| Compound | Symmetry | System | Method | Remark | Result |
|---|---|---|---|---|---|
| Sc3TaIr4 | I4/mmm | (213) slab | an ML model of the study of adsorption in HSE06 (starting from r²SCAN's structures) | - | adsorption energy of COOH by HSE06 -2.35 eV |
| LiBe4LaMg2S8 | Cmc2_1 | - | ML-r2SCAN meta-GGA | - | estimated band gap 2.76 eV |
| ZnCr4RuNO3 | I41md | neutral N vacancy, N-rich | ML-r2SCAN meta-GGA | - | defect formation energy 2.32 eV |
| K8Pb3MgCl16 | C2/m | - | ML-r²SCAN+rVV10 | - | energy of formation -2.00 eV/atom |
| V3Rh/InP(001) metal-semiconductor junction | - | - | ML-r2SCAN meta-GGA | - | interface energy 0.30 J/m² |
| Ba2La2Se5 | Cmcm | (170) slab, from the bulk band edges | ML-r²SCAN+rVV10 | - | ionization energy 4.98 eV |
| amorphous Be79Ga11Ta10 oxide | - | - | ML-r2SCAN meta-GGA | a learned potential made the glass | formation energy -2.85 eV/atom |
| a-Zr0.62Y0.38O0.92N0.59 | - | - | ML-r²SCAN+rVV10 | a learned potential made the glass | density 5.35 g/cm³ |